Within ML-r2SCAN meta-GGA, MgP2N4 (Cc, #9) (T/K = 300) is found to have a frequency below which heat is carried (90%) of 279 cm-1.

Within ML-r2SCAN meta-GGA, Nb2O5 (C2/c) (at 300 K) is found to have a frequency below which heat is carried (90%) of 259 cm-1.

Mg3Tm2O7 (Cmc2_1, #36) (T/K = 300) was studied in ML-r²SCAN+U, where its frequency below which heat is carried (90%) equals 190 cm-1.

Within ML-r²SCAN+rVV10, GeS2 (I-42d) (at 300 K) is found to have a frequency below which heat is carried (90%) of 124 cm-1.

Within ML-r²SCAN+rVV10, C7H6ClFN2S (P-1, #2) (T/K = 300) is found to have a frequency below which heat is carried (90%) of 157 cm-1.

YAlIrO6 (P-31c) (at 300 K) was studied in ML-r2SCAN meta-GGA, where its frequency below which heat is carried (90%) equals 159 cm-1.

Within ML-r2SCAN meta-GGA, InAgAs2Se5 (I-42d, #122) (T/K = 300) is found to have a frequency below which heat is carried (90%) of 82 cm-1.

Within ML-r2SCAN meta-GGA, TiCoBi (F-43m, #216) (T/K = 300) is found to have a frequency below which heat is carried (90%) of 132 cm-1.

SmPtF7 (C2, #5) (T/K = 300) was studied in ML-r2SCAN meta-GGA, where its frequency below which heat is carried (90%) equals 128 cm-1.

Within ML-r2SCAN meta-GGA, Al4Zn5GeO13 (C2/c, #15) (T/K = 300) is found to have a frequency below which heat is carried (90%) of 156 cm-1.

CuHg2Be2GaTe6 (P222_1, #17) (T/K = 300) was studied in ML-r²SCAN+rVV10, where its frequency below which heat is carried (90%) equals 75 cm-1.

Within ML-r2SCAN meta-GGA, NiAl3P2Se2 (P-4m2, #115) (T/K = 300) is found to have a frequency below which heat is carried (90%) of 173 cm-1.

Within ML-r2SCAN meta-GGA, MgGa2C2 (Cmce, #64) (T/K = 300) is found to have a frequency below which heat is carried (90%) of 250 cm-1.

AlP3O6F6 (R-3c, #167) (T/K = 300) was studied in ML-r2SCAN meta-GGA, where its frequency below which heat is carried (90%) equals 231 cm-1.

TbPO4 (I4_1/amd, #141) (T/K = 300) was studied in ML-r2SCAN meta-GGA, where its frequency below which heat is carried (90%) equals 162 cm-1.

HfZr2N3F3 (P2_1, #4) (T/K = 300) was studied in ML-r2SCAN meta-GGA, where its frequency below which heat is carried (90%) equals 356 cm-1.

Within ML-r2SCAN meta-GGA, Sc3InCrS7 (P1) (at 300 K) is found to have a frequency below which heat is carried (90%) of 140 cm-1.

Within ML-r²SCAN+rVV10, BiCl3 (R-3) (at 300 K) is found to have a frequency below which heat is carried (90%) of 83 cm-1.

Sc3GdO6 (Cmc2_1, #36) (T/K = 300) was studied in ML-r2SCAN meta-GGA, where its frequency below which heat is carried (90%) equals 254 cm-1.

Within ML-r2SCAN meta-GGA, HgSc2Se2S2 (Cm, #8) (T/K = 300) is found to have a frequency below which heat is carried (90%) of 175 cm-1.

Within ML-r2SCAN meta-GGA, Y2WO6 (P-31m, #162) (T/K = 300) is found to have a frequency below which heat is carried (90%) of 180 cm-1.

Within ML-r2SCAN meta-GGA, BaSO3 (P2_1/m, #11) (T/K = 300) is found to have a frequency below which heat is carried (90%) of 152 cm-1.

Pd3As2S6 (P-3m1, #164) (T/K = 300) was studied in ML-r2SCAN meta-GGA, where its frequency below which heat is carried (90%) equals 108 cm-1.

Ra2La2O5 (Pnma) (at 300 K) was studied in ML-r2SCAN meta-GGA, where its frequency below which heat is carried (90%) equals 236 cm-1.